Estimated by a model fitted to DFT

C-type Sc$_2$O$_3$, Se$_{\mathrm{O}}$–Co$_{\mathrm{i}}$ by ML-HSE06 (remark: shallow levels aren't counted) -> transition level above valence band (+4/+3) 0.96 eV